Neural-network predictions (not simulated directly):

Within ML-HSE06, Ca2SnI3 (space group R3m) is found to have an estimated bandgap of 0.9 eV.